Surrogate-model predictions

estimated HSE run on 4H-SiC (P63mc), Si on C's site next to interstitial Ni finished: E_bind for E_F at midgap (positive means attraction) = 0.56 eV